Machine-learning estimates, not calculations

{"formula": "HfB₂(112̄0) [P6/mmm] deposited on Pd₃S(111) [Cmcm]", "xc": "estimated r2SCAN+rVV10", "interfacial work of separation [J m⁻²]": 4.3}
{"formula": "HfMo₂(100) [Fd3̄m] deposited on Gd₃BiO₃(100) [C2/m]", "xc": "estimated r2SCAN+rVV10", "remark": "this method failed a lab check: work of separation", "interfacial work of separation [J m⁻²]": 2.9}
{"formula": "HfW₂(111) [Fd3̄m] deposited on CaZn₂P₂(0001) [P3̄m1]", "xc": "estimated r2SCAN+rVV10", "remark": "this method failed a lab check: work of separation", "interfacial work of separation [J m⁻²]": 3}
{"formula": "P63/mmc Nb4AlC3(0001) on R-3m Ba3Nb2O8(0001)", "xc": "estimated r2SCAN+rVV10", "remark": "this method failed a lab check: work of separation", "interfacial work of separation [J m⁻²]": 1.2}
{"formula": "MgIn₂S₄(100) [Fd3̄m] deposited on CaWO₄(001) [I4₁/a]", "xc": "estimated r2SCAN+rVV10", "interfacial work of separation [J m⁻²]": 0.6}
{"formula": "R-3m KErS2(10-14) on Pm-3m CsPbBr3(100)", "xc": "estimated r2SCAN+rVV10", "interfacial work of separation [J m⁻²]": 0.6}
{"formula": "CuAl(112̄) [C2/m] deposited on Cr(100) [Im3̄m]", "xc": "estimated r2SCAN+rVV10", "interfacial work of separation [J m⁻²]": 2.8}
{"formula": "LaZn₅(0001) [P6/mmm] deposited on TaSb₂(101̄) [C2/m]", "xc": "estimated r2SCAN+rVV10", "interfacial work of separation [J m⁻²]": 1.7}
{"formula": "CdP₂(110) [Pna2₁] deposited on Ga₂Se₃(010) [Cc]", "xc": "estimated r2SCAN+rVV10", "interfacial work of separation [J m⁻²]": 0.7}
{"formula": "TaN(100) [Fm3̄m] deposited on InAs(110) [F4̄3m]", "xc": "estimated r2SCAN+rVV10", "remark": "this method failed a lab check: work of separation", "interfacial work of separation [J m⁻²]": 1.2}
{"formula": "Mn₂Au(001) [I4/mmm] deposited on Na(110) [Im3̄m]", "xc": "estimated r2SCAN+rVV10", "interfacial work of separation [J m⁻²]": 1.4}
{"formula": "TaN(101̄1) [P6̄2m] deposited on CrB(111) [Cmcm]", "xc": "estimated r2SCAN+rVV10", "interfacial work of separation [J m⁻²]": 3.5}
{"formula": "Bi₃Se₄(0001) [R3̄m] deposited on Cu₂CdSiS₄(010) [Pmn2₁]", "xc": "estimated r2SCAN+rVV10", "remark": "this method failed a lab check: work of separation", "interfacial work of separation [J m⁻²]": 0.3}
{"formula": "Mo₃Ga(111) [Pm3̄n] deposited on ThNi₂(0001) [P6/mmm]", "xc": "estimated r2SCAN+rVV10", "interfacial work of separation [J m⁻²]": 5.2}
{"formula": "TiSi₂(021) [Cmcm] deposited on MgBr₂(0001) [P3̄m1]", "xc": "estimated r2SCAN+rVV10", "remark": "this method failed a lab check: work of separation", "interfacial work of separation [J m⁻²]": 0.2}
{"formula": "MoO₂(101) [P4₂/mnm] deposited on AgScO₂(0001) [R3̄m]", "xc": "estimated r2SCAN+rVV10", "remark": "this method failed a lab check: work of separation", "interfacial work of separation [J m⁻²]": 1.2}
{"formula": "WSi₂(001) [I4/mmm] deposited on NiTe₂(0001) [P3̄m1]", "xc": "estimated r2SCAN+rVV10", "interfacial work of separation [J m⁻²]": 1.2}
{"formula": "Hf₂Ge(101) [I4/mcm] deposited on ScNi₂(111) [Fd3̄m]", "xc": "estimated r2SCAN+rVV10", "interfacial work of separation [J m⁻²]": 3.8}
{"formula": "Mg(0001) [P6₃/mmc] deposited on W(111) [Pm3̄n]", "xc": "estimated r2SCAN+rVV10", "interfacial work of separation [J m⁻²]": 3.1}
{"formula": "PbTiO₃(100) [P4mm] deposited on SrCaSn(100) [Pnma]", "xc": "estimated r2SCAN+rVV10", "interfacial work of separation [J m⁻²]": 1.3}
{"formula": "VN(100) [Fm3̄m] deposited on Ir(110) [Fm3̄m]", "xc": "estimated r2SCAN+rVV10", "interfacial work of separation [J m⁻²]": 3.2}
{"formula": "YCu₅(101̄0) [P6/mmm] deposited on IrSi(101) [Pnma]", "xc": "estimated r2SCAN+rVV10", "interfacial work of separation [J m⁻²]": 3.2}
{"formula": "CaMg₂As₂(0001) [P3̄m1] deposited on GeO₂(101) [P4₂/mnm]", "xc": "estimated r2SCAN+rVV10", "interfacial work of separation [J m⁻²]": 1}
{"formula": "Cr₃Si(100) [Pm3̄n] deposited on RhTe(101̄0) [P6₃/mmc]", "xc": "estimated r2SCAN+rVV10", "interfacial work of separation [J m⁻²]": 2.6}